Surrogate-model predictions

When a P–O defect pair (P_Ca–O_F) in alpha-calcium fluoride is calculated with estimated hybrid DFT (HSE06), the pairing energy for O_F (q = 0) + P_Ca (q = +2) -> (O_F–P_Ca) (q = +2) (positive = bound) is 2.79 eV.